the ZrOs2/Ge(100) interface was studied in ML-r²SCAN with HSE06 band edges (remark: this method failed a lab check), where its electron injection barrier equals 0.42 eV.
Within ML-HSE06, Be2In2S5 in R3m is found to have an estimated bandgap energy of 1.40 eV.